Na3H3Lu4O9 in R3m
functional: ML-HSE06 hybrid DFT
formation energy from the elements: -2.5 eV per atom